Surrogate-model predictions

Formula & System & Method & Binding energy at E_F = the valence band's top [eV] \\
\hline
4H-SiC & As substituting for Si paired with Sn on the C site & ML-HSE06 & -0.52 \\